These calculated values have been blurred a little, so none is exact

## 4H-SiC, H_i defect and an empty C lattice site side by side
approximate HSE06 results
binding energy for v_C(+2) + H_i(+1) → v_C–H_i(+3): 0.91 eV

## ferroelectric orthorhombic HfO2, first-neighbour pair formed by a single O vacancy and substitutional F on the O site
approximate HSE06 results
neutral-state association energy: 0.28 eV

## wurtzite GaN (P63mc), As_N-Be_Ga pair
approximate HSE06 results
remark: As_N–Be_Ga can rearrange into a lower defect
complex binding energy for total charge -1: 1.08 eV

## sinoite (Si2N2O), Si monovacancy as a nearest neighbour of O on the N sublattice
approximate HSE06 results
remark: O_N–v_Si can rearrange into a lower defect; v_Si can rearrange into a lower defect
energy lowering upon pairing, O_N(+1) + v_Si(-1) → O_N–v_Si(0): 3.65 eV